| Compound | Symmetry | Method | B0 [GPa] |
|---|---|---|---|
| CoCrN2 (cobalt chromium nitride) | I-42d, No. 122 | ML-DFT (r2SCAN) | 190 |